Surrogate-model predictions

1. monoclinic HfO2 (P21/c), fluorine at an oxygen site next to a silicon atom occupying an oxygen site: ML-estimated HSE06 (remark: shallow levels aren't counted) transition level above valence band (+5/+3) 2.45 eV
2. 4H-SiC (P63mc), nearest-neighbor pair of a Re atom occupying a Si site and As substituting for Si: ML-HSE06 (remark: shallow levels aren't counted) transition level above valence band (+2/+1) 1.38 eV
3. α-Al2O3, first-neighbour pair formed by a single Se atom replacing O and an interstitial Li atom: ML-HSE06 (remark: shallow levels aren't counted) position of the +4/+3 level above the VBM 0.08 eV